NbLiO3 (R-3, rhombohedral)
functional: ML-DFT-r2SCAN
mean electron mass: 5 m_e

MgSnP2O7 (P21/c)
functional: ML-r2SCAN, averaged at 300 K, over all directions
mean hole mass: 5 mₑ

GaAs(100)/NbCrN interface
functional: ML-r2SCAN with HSE06 band edges
remark: this method failed a lab check
electron barrier: 0.5 eV

SnNb3 (I-4, tetragonal), (1 1 0) slab
functional: ML-DFT (LDA)
work function: 4.3 eV

amorphous Zr67La20Ba8Si5 oxide
functional: ML-r2SCAN with HSE06's shift
remark: a learned potential made the glass; this method failed a lab check
estimated Tauc gap: 5.3 eV

non-crystalline Si81N19 (mass density 2.444 g cm⁻³)
functional: ML-r2SCAN+rVV10
remark: a learned potential made the glass
formation energy: -0.1 eV/atom

AgMg(110) on Li2SiO3(100) (lithium metasilicate structure)
functional: ML-r2SCAN+rVV10 with HSE06 band edges
electron barrier: 2.4 eV

CsLiSO4 (P21/c)
functional: ML-DFT-r2SCAN
estimated band gap: 6.2 eV

perovskite URbO3
functional: ML-r2SCAN+U
mean electron mass: 2.1 m_e

Cd2Sr3As2Se2 (Pnnm, orthorhombic), Br-on-Se substitution, defect formation energy minimized over growth conditions
functional: ML-r2SCAN+rVV10 with HSE06 band edges
remark: further charges may be stable
formation energy with Fermi level in mid gap: 0.3 eV

Zn3Si (Pmmn, orthorhombic)
functional: ML-r2SCAN, quasi-harmonic to first order
mean linear thermal expansion at 300 K by r2SCAN: 24 10⁻⁶/K

Na4YSb3Se8 (Pna21)
functional: ML-HSE06+SOC
mean electron mass: 0.4 m_e

ZnSe (P63mc), Pt on Zn's site, in the growth that favours it most
functional: ML-r2SCAN with HSE06 band edges
remark: further charges may be stable
formation energy with Fermi level in mid gap: 1.8 eV

HfLi4S4 (Pnma, orthorhombic), vacant Li site
functional: ML-r2SCAN with HSE06 band edges
remark: further charges may be stable
transition level above valence band (0/-1): 1.1 eV

In0.4375Al0.1875Ga0.375As0.25P0.75/AlP interface (substrate: Al0.3125Ga0.6875P(001))
functional: ML-HSE06+SOC
remark: this method failed a lab check
hole barrier from the first layer into the second: 0.9 eV

non-crystalline 62Ta2O5·23.1Nb2O5·14.8SiO2
functional: ML-r2SCAN+rVV10
remark: a learned potential made the glass
formation energy: -3.0 eV/atom